Estimated by a model fitted to DFT

When the first-neighbour pair formed by substitutional As on the N site and the Sr-on-Si substitution in β-Si3N4 is calculated with ML-HSE06, the binding energy with pair and constituents neutral is 2.53 eV.
When an extra, interstitial Cu atom next to a N_i interstitial in α-quartz SiO2 is calculated with ML-HSE06, the reaction energy gain for Cu_i(+1) + N_i(-1) → Cu_i–N_i(0) is 2.11 eV.
When Sb on C's site next to interstitial C in 4H-SiC is calculated with surrogate HSE06, the binding energy of the neutral pair is 1.51 eV.
We ran surrogate HSE06 on the first-neighbour pair formed by La on the C sublattice and an interstitial Cl atom in diamond and found that its binding energy (Fermi level at the conduction band's bottom) is 1 eV.
When a complex of one Cu atom in place of a host Zn atom and Ta at a site normally held by Zn at nearest-neighbour separation in wurtzite ZnO in P63mc is calculated with estimated HSE06, the binding energy (positive if they attract) (Fermi level at mid-gap) is 0.16 eV.
We ran ML-estimated HSE06 on a single Ba atom replacing Zr paired with Ga occupying one Zr site at nearest-neighbour distance in monoclinic ZrO2 and found that its pair binding energy for a Fermi level at mid-gap is 0.41 eV.
When Sc occupying one Ga site and Se at a site normally held by N side by side in wurtzite GaN is calculated with ML-predicted HSE06, the binding energy with the Fermi level at the valence band's top is -0.03 eV.
When an Al_Hf substitution paired with a Hf atom at an interstitial site in HfZrO4 in Pc (an ordered alloy) is calculated with ML-predicted HSE06, the fixed-charge binding energy (q = 0) is 1.08 eV.
We ran estimated DFT-HSE06 on a pair made of substitutional tin and an interstitial vanadium atom in Si (silicon) and found that its complex binding energy (Fermi level in the middle of the gap, positive if bound) is 0.17 eV.
When the C_i defect in the first coordination shell of F on the As sublattice in zinc-blende BAs is calculated with surrogate HSE06, the binding energy (positive if they attract) (Fermi level at the conduction band's bottom) is 2.35 eV.
When a Mg_Ce substitution beside boron replacing a cerium atom in ceria (CeO2) is calculated with estimated HSE06, the energy lowering upon pairing, B_Ce(+2) + Mg_Ce(+1) → B_Ce–Mg_Ce(+3) is 0.81 eV.
When a chlorine interstitial beside molybdenum in place of one scandium atom in cubic Sc2O3 is calculated with ML-estimated HSE06, the energy lowering upon pairing, Mo_Sc(-1) + Cl_i(-1) → Mo_Sc–Cl_i(-2) is 0.74 eV.
We ran ML-predicted HSE06 on a complex of Ge replacing a Zr atom and In in place of one Zr atom in ZrSiO4 in I41/amd and found that its binding energy (positive if they attract) (Ge_Zr(-2) + In_Zr(-1) → Ge_Zr–In_Zr(-3)) is -0.44 eV.
We ran ML-estimated HSE06 on a complex of an empty O lattice site and an interstitial Co atom at nearest-neighbour separation in rock-salt MgO and found that its defect-pair binding energy for v_O(+1) + Co_i(+2) → v_O–Co_i(+3) is -0.3 eV.
When an interstitial vanadium atom complexed with a Be-for-W substitution in 2H-tungsten disulfide is calculated with estimated DFT-HSE06, the binding energy (positive if they attract) (Fermi level at the valence band's top) is 1.98 eV.
We ran ML-predicted HSE06 on the 1NN complex of Te at a site normally held by O with a single Li interstitial in corundum (Al2O3) and found that its energy gain upon Te_O(+3) + Li_i(+1) → Te_O–Li_i(+4) is -0.58 eV.